crystal	space group	theory	v_l [km s⁻¹]
CsAuSe₂	P4/mbm	ML-r2SCAN+rVV10	2.49
FrOs₂O₆	Fd3̄m	ML-r²SCAN	5.55
Ca3MgZn4Cd12Se20	P3m1	ML-r2SCAN+rVV10	3.80
ScRhPdGa	I-4m2	ML-r²SCAN	5.30
Ba12Si4Pd9W5	P3m1	ML-r²SCAN	3.07
K3MgNp9Au2O31	Pc	ML-r²SCAN	3.95
Co(IO₃)₃	P6₃	ML-r²SCAN	3.49
Ti₂AlV₃Ge	P4/mmm	ML-r²SCAN	6.16
Fr₂PdS₂	Immm	ML-r2SCAN+rVV10	2.94
Sc₈Ta₃NiGe₃₂	Pmmn	ML-r²SCAN	5.27
Y₂RuPd	P4/mmm	ML-r²SCAN	4.64
CrFe₉Co₂Sn₃Pt₆	P4mm	ML-r²SCAN	4.51
NdMgIr₄H₇	P4/mbm	ML-r²SCAN	4.41
Zr2TiAl2	C2/m	ML-r²SCAN	6.18
Bi₇In₈GaO₂₄	P1	ML-r²SCAN	4.50
CuGeNiAs₂	I4̄m2	ML-r²SCAN	4.54
Ba₄Ca₃V₈Cd₉H₈O₄₀	P1	ML-r2SCAN+U	4.80
ZnBi2Se4	P2	ML-r2SCAN+rVV10	2.75
SrSe	Fm-3m	ML-r2SCAN+rVV10	4.42
CuAl₂(SeO₃)₄	P2₁/c	ML-r2SCAN+rVV10	4.99
B₁₅H₆CuP₇O	Pmn2₁	ML-r2SCAN+rVV10	7.19
Sr₂CuZn₆	P3̄m1	ML-r²SCAN	3.52
Pt₃Te₂	Cmcm	ML-r²SCAN	3.69
BaLaAuSe₂S	Cmcm	ML-r2SCAN+rVV10	3.66
TiB₃	C2/m	ML-r²SCAN	10.50
K₇Ba₂Sm₂Ti₂B₁₅O₃₅	Cm	ML-r²SCAN	5.19
C₁₀H₈N₂O₆V₂Mg	P2₁/c	ML-r2SCAN+rVV10	4.54
Hf₂NbAuN	P4/mmm	ML-r²SCAN	4.91
Ca₃Sb₂S₇	I4̄2m	ML-r2SCAN+rVV10	4.40
Gd₁₀Ba₈O₃	P6/mmm	ML-r²SCAN	2.87
MgHfAlB6	P6mm	ML-r²SCAN	8.54
Ti₂Co₂Zn	P4/mbm	ML-r²SCAN	5.70